Approximate values from a learned model for materials that may not exist (not first-principles results)

Crystal; Space group; Theory; Result
tetragonal ZrAgF5; I41/a, no. 88; ML-DFT-r2SCAN; predicted band gap 3.55 eV
monoclinic NbSbAsPO10; P21/m, no. 11; ML-DFT-r2SCAN; hole mass 4.4 m_e